crystal; symmetry; system; method; remark; result
triclinic Tl2UBr6; P-1; (111) surface; ML-r²SCAN+rVV10; -; E_surf 0.19 J/m2
Li3TlZn2Si2Te8; P222; (021) surface; ML-r²SCAN; -; E_surf 0.26 J/m2
amorphous Te-Se-As-Ge (29 at.% Se, 9 at.% As and 5 at.% Ge, balance Te); -; -; ML-HSE; a learned potential made the glass; predicted bandgap energy with band tails omitted 1.42 eV
rhombohedral Hf5C; R-3m; -; ML-r²SCAN; -; predicted band gap Eg 0.00 eV
tetragonal TiZnGa2; P42/mmc; -; ML-r²SCAN; -; Drude plasma frequency 5.03 eV
orthorhombic ZrTiCo2SnPtRh2; Pmmn; -; ML-r²SCAN; -; heat of formation -0.63 eV atom⁻¹
Na2Tm2USiTe9; C2/m; -; ML-r²SCAN; -; heat of formation -1.01 eV atom⁻¹
orthorhombic Ba5Se4S; Immm; sulfur vacancy defect; ML-DD-RSH-CAM; further charges may be stable; ε(+1/0) − Ev 3.26 eV
amorphous Se-Te-Si (21 at.% Te and 18 at.% Si, balance Se); -; -; ML-r²SCAN+D3; a learned potential made the glass; energy of formation per atom -0.17 eV atom⁻¹
orthorhombic HoAlO3; -; -; ML-r²SCAN; -; average LTC at room temperature excluding isotope scattering, from r2SCAN Boltzmann transport calculations 11.1 W m⁻¹ K⁻¹
polar orthorhombic ZrO2; -; platinum substitutional on zirconium; an ML model of the study of a defect (r²SCAN, against HSE06's band edges); further charges may be stable; E_f(defect) at EF = (EV + EC)/2 for the most favorable chemical potentials 1.58 eV
Ca3Sc4O9; Amm2; -; ML-r²SCAN; -; static relative permittivity 24.0
Ta (110)–MgAl2O4 (001) interface; -; -; ML-r²SCAN+rVV10 with HSE06 band edges; -; n-type Schottky barrier 2.70 eV
amorphous Si16.4Ta15.7O59.8N8.2; -; -; ML-r²SCAN; a learned potential made the glass; predicted energy gap including band tails 3.00 eV
monoclinic La3Ta4Ga5Sn5O28; P21; (10-1) surface; ML-r²SCAN; -; E_surf 0.99 J/m2
rhombohedral Ca4ZnSe5; R3m; -; ML-r²SCAN; without LO-TO splitting; top zone-centre optical mode 265 1/cm
monoclinic Sr2MgSnP3Pd9; P2/m; -; ML-r²SCAN; -; heat of formation -0.74 eV atom⁻¹
orthorhombic Ag5BS4; Pmmn; -; ML-r²SCAN; -; heat of formation -0.16 eV atom⁻¹
rhombohedral Ga2O3; R-3c; sulfur substitutional on oxygen, at the chemical potential limit most favorable to the defect; ML-r²SCAN with HSE06 band edges; further charges may be stable; midgap formation energy 2.68 eV
Al6AgGa; P-6m2; -; ML-r²SCAN; -; predicted band gap Eg 0.00 eV
cubic Hf2V3In14Ag7Ru8; Fm-3m; -; ML-r²SCAN; -; bulk resistivity at room temperature 64 μΩ cm
hexagonal ScTi3S6; P63/mmc; S–Sc antisite pair, charge: 0; ML-r²SCAN; -; site-exchange energy for two neighboring atoms 5.66 eV
Y5Ga3; P63/mcm; neutral Y vacancy, Y-rich; ML-r²SCAN; -; formation energy E_f 2.29 eV
fluorite CaF2 (110)/cubic Sc2O3 (100); -; -; ML-r²SCAN+rVV10; this method failed a lab check; work of separation per unit area 1.65 J/m2